Neither calculated nor measured, every value below is a machine-learned model's estimate of what the named method would find. Some random noise has been added.

Within ML-estimated r2SCAN+rVV10, the relaxed work of separation (impurity left on the energetically preferred surface) for HfO2(210) (polar orthorhombic hafnia structure) covered first with 4.4e14 N atoms per square centimetre and then with Tl(0001) (remark: this method failed a lab check: a work of adhesion's change between two substrates) comes to 0.6 J/m².
The ML-estimated r2SCAN+rVV10 prediction for the work of separation of the interface between Ta(110) and C-ended Ti3AlC(111) (antiperovskite structure) containing O at a dose of 9.5e14 cm^-2 (remark: this method has passed no lab check, and failed one on pairs that react) is about 3.8 J/m².
The work of separation (relaxed separated slabs minus the joined interface, per unit area, with the impurity on its preferred side) for the Nb(110)/Mo2C(111) (ζ-Fe2N structure) interface with Cl impurities at 7.1e14 cm⁻² (remark: not checked against measurements), according to ML-estimated r2SCAN, is 0.5 J/m2.
Entry for Cd(0001)/rock salt-type HfC(001) with Al at 0.20 monolayer coverage between film and substrate (remark: this method has passed no lab check, and failed one on pairs that react): ML-estimated r2SCAN+rVV10 relaxed film-substrate work of separation = 1.79 J/m².
The predicted relaxed work of separation (impurity left on the energetically preferred surface) for the interface between Ag(111) and La2SiO5(-101) (X1 oxyorthosilicate structure) containing 0.85 ML of O (remark: not checked against measurements), using ML-estimated r2SCAN, is 0.6 J/m².
For YOF(0001) (rhombohedral oxyfluoride structure) coated with Co(0001), with a sheet density of 8.1e14 N atoms per cm² at the boundary (remark: this method failed a lab check: a work of adhesion's change between two substrates), the relaxed work of separation (cost per unit area of detaching the film, with the impurity on the more favourable face) at the ML-estimated r2SCAN+rVV10 level of theory is 0.7 J/m2.
With the ML-estimated r2SCAN functional, the relaxed separation energy per unit area for Au(111) in contact with SiC(110) (zinc blende structure) across an interface containing 2.1 atoms of Si per square nanometre (remark: not checked against measurements) works out to 1.7 J/m².
Our ML-estimated r2SCAN estimate of the work of separation for the Ir(111)/Ru-ended caesium chloride-type RuSi(111) stack with 4.6 S atoms per square nanometre between the layers (remark: not checked against measurements) is about 1.6 J/m2.
For the relaxed work of separation (impurity left on the energetically preferred surface) for the Pt(001)/Sr-ended orthorhombic perovskite-type SrHfO3(101) boundary decorated with an amount of B equivalent to 0.44 ML (remark: not checked against measurements), the ML-estimated r2SCAN value is about 2.05 J/m².
ML-estimated r2SCAN+rVV10 predicts the impurity-modified work of separation for RuAl(110) on W-ended tungsten carbide-type WC(0001) with N at 11.6 atoms per nm² where the two meet (remark: this method has passed no lab check, and failed one on pairs that react) to be about 2.83 J/m².
